# Surrogate-model predictions

Formula; Symmetry; Case; Method; Result
W4Ti5O; Immm; (112) slab; ML-r2SCAN meta-GGA; tensile surface stress averaged over directions 2.46 N/m
Pd5Tl5Zr4Ca6; P4/mmm; -; ML-r2SCAN meta-GGA; density 7.59 g/cm³
Al2Mg2Cs; I4/mmm; -; ML-r2SCAN meta-GGA; net magnetic moment 0.000 μB per atom
HfK2I2Br4; P6_3/m; -; ML-r2SCAN+rVV10; electron density of states mass 5.2 m_e